junction between SrZrO3 and Pb0.5Sr0.5HfO3 on Sr0.5Pb0.5SnO3(001)
functional: an ML model of a dielectric-dependent hybrid + SOC
remark: this method failed a lab check
conduction band step from the first layer to the second layer: -0.4 eV